Neural-network predictions (not simulated directly).

We ran ML-r2SCAN on TaPd17Zn7In7 (F-43m) and found that its bulk modulus is 150 GPa. When Sc3MnN3 (Cm) is calculated with ML-PBEsol, the bulk modulus is 182 GPa. When MoPtAu (0 2 1) (Cmcm) is calculated with ML-r2SCAN, the surface energy is 1.8 J/m². We ran ML-r2SCAN+rVV10 on Cs3CaGa3Po6At2 (P-1) and found that its electron effective mass is 0.3 electron masses. We ran ML-r2SCAN on Mg4Ir3As2 (C2/m) and found that its shear modulus is 44 GPa. When neutral V_S in ZrTi4S8 (R-3m) (S-rich) is calculated with ML-r2SCAN+rVV10, the formation energy is 3.5 eV. We ran ML-r2SCAN on Li6Ta2NbSb3O18 (P2/m) and found that its electron effective mass is 0.8 electron masses. When Rb6AlGaSe6 (P4/mmm) is calculated with ML-r2SCAN+rVV10, the bulk modulus is 20 GPa.